PbZnSiO4 (Pna21) was studied in ML-r²SCAN (remark: without LO-TO splitting), where its highest phonon wavenumber at q = 0 (without LO–TO splitting) equals 996 cm⁻¹.

Within ML-r2SCAN+rVV10, Au2O(CO3)2 (P21/m) (remark: without LO-TO splitting) is found to have a highest phonon wavenumber at q = 0 (without LO–TO splitting) of 1640 cm⁻¹.

Within ML-r²SCAN, GdTaO4 (I41/a, tetragonal) (remark: without LO-TO splitting) is found to have a highest phonon wavenumber at q = 0 (without LO–TO splitting) of 814 cm⁻¹.

Within ML-r2SCAN+rVV10, Na3TlBr6 (P-31c, trigonal) (remark: without LO-TO splitting) is found to have a highest phonon wavenumber at q = 0 (without LO–TO splitting) of 204 cm⁻¹.

Within ML-r2SCAN+rVV10, BaScCuTe2S (Cmcm) (remark: without LO-TO splitting) is found to have a highest phonon wavenumber at q = 0 (without LO–TO splitting) of 292 cm⁻¹.

Ca4Ta6O19 (I23) was studied in ML-r2SCANh (remark: without LO-TO splitting), where its highest phonon wavenumber at q = 0 (without LO–TO splitting) equals 876 cm⁻¹.

Sr2Ba17 (P63/mmc, hexagonal) was studied in ML-r²SCAN (remark: without LO-TO splitting), where its highest phonon wavenumber at q = 0 (without LO–TO splitting) equals 129 cm⁻¹.

Within ML-r2SCAN+U, Rb2Li3CoO4 (P21/c, monoclinic) (remark: without LO-TO splitting) is found to have a highest phonon wavenumber at q = 0 (without LO–TO splitting) of 689 cm⁻¹.

C2H2N8O3Cd (C2/c) was studied in ML-r2SCAN+rVV10 (remark: without LO-TO splitting), where its highest phonon wavenumber at q = 0 (without LO–TO splitting) equals 3319 cm⁻¹.

Within ML-r²SCAN, Al2TiO5 (Cc, monoclinic) (remark: without LO-TO splitting) is found to have a highest phonon wavenumber at q = 0 (without LO–TO splitting) of 834 cm⁻¹.

BaAu9Si4 (I4/mcm) was studied in ML-r²SCAN (remark: without LO-TO splitting), where its highest phonon wavenumber at q = 0 (without LO–TO splitting) equals 357 cm⁻¹.

Within ML-r²SCAN, FeTaAsO6 (P312) (remark: without LO-TO splitting) is found to have a highest phonon wavenumber at q = 0 (without LO–TO splitting) of 762 cm⁻¹.

Within ML-r2SCAN+rVV10, SiNF (Cmc21, orthorhombic) (remark: without LO-TO splitting) is found to have a highest phonon wavenumber at q = 0 (without LO–TO splitting) of 1115 cm⁻¹.

Within ML-r²SCAN, BaSiF6 (R-3, rhombohedral) (remark: without LO-TO splitting) is found to have a highest phonon wavenumber at q = 0 (without LO–TO splitting) of 714 cm⁻¹.

Within ML-r2SCAN+U, SrCoCl5 (P212121) (remark: without LO-TO splitting) is found to have a highest phonon wavenumber at q = 0 (without LO–TO splitting) of 359 cm⁻¹.

Cu2TiO5 (Imma, orthorhombic) was studied in ML-r²SCAN (remark: without LO-TO splitting), where its highest phonon wavenumber at q = 0 (without LO–TO splitting) equals 805 cm⁻¹.